- Y3RhMo3Bi2 in P-62m: ML-r²SCAN ε″(633 nm) 19.9
- Au2ZnGa2 in P-3m1: ML-r²SCAN ε″(633 nm) 30.9
- Sc2TeS in P63/mmc: ML-r²SCAN ε″(633 nm) 9.9
- IrInGa2 in Cmcm: ML-r²SCAN ε″(633 nm) 19.8
- Y6P2Te3O in C2/m: ML-r2SCAN+rVV10 ε″(633 nm) 7.2
- WNi4Ag in F-43m: ML-r²SCAN ε″(633 nm) 28.9
- CsMnSe2 in I-4m2: ML-r2SCAN+rVV10 ε″(633 nm) 0.3
- YC in Fm-3m: ML-r²SCAN ε″(633 nm) 6.4
- Pt2Ni2Ga in C2/c: ML-r²SCAN ε″(633 nm) 22.7
- Zr2Rh3Pt3 in Pmmm: ML-r²SCAN ε″(633 nm) 23.2
- NaAlP in P-3m1: ML-r²SCAN ε″(633 nm) 1.6
- Ag7SrSb2Te2 in I4/mmm: ML-r²SCAN ε″(633 nm) 11.8
- BaCd2CrIn4 in R-3m: ML-r²SCAN ε″(633 nm) 24.5
- TaAgAu4 in P4/mmm: ML-r²SCAN ε″(633 nm) 13.1
- ordered LaFeSb0.5As1.5 in P-3m1: ML-r²SCAN ε″(633 nm) 14.8
- Ag5InSn2 in I4/mmm: ML-r²SCAN ε″(633 nm) 16.6
- LaPd2SnAs in P3m1: ML-r²SCAN ε″(633 nm) 14.0
- MgZrIrCu in F-43m: ML-r²SCAN ε″(633 nm) 11.1
- Hf8MnPd3 in P4/mmm: ML-r²SCAN ε″(633 nm) 23.6
- SbTe3 in C2/m: ML-r2SCAN+rVV10 ε″(633 nm) 6.5
- TaMoS3 in P21/m: ML-r²SCAN ε″(633 nm) 8.8
- Ho8CoGa3 in P63mc: ML-r²SCAN ε″(633 nm) 21.9
- ZrAuZn11 in C2/m: ML-r²SCAN ε″(633 nm) 24.7
- NiPtAu in Cmcm: ML-r²SCAN ε″(633 nm) 21.8
- Zr2PtNb in Amm2: ML-r²SCAN ε″(633 nm) 26.4
- Ca5Sm2MgAl4Rh3 in P4/mmm: ML-r²SCAN ε″(633 nm) 15.2
- Ca6InPdAu in Immm: ML-r²SCAN ε″(633 nm) 10.5
- Nb3TaB7 in Cmcm: ML-r²SCAN ε″(633 nm) 23.6
- NiPd6Ga2 in Fmmm: ML-r²SCAN ε″(633 nm) 17.9
- Ba2Ca4Sb3N2 in I4/mmm: ML-r2SCAN+rVV10 ε″(633 nm) 0.7
- V6Zn4Fe5Pt5 in Cm: ML-r²SCAN ε″(633 nm) 30.5
- Y2Rh2Be2C in C2/m: ML-r²SCAN ε″(633 nm) 17.6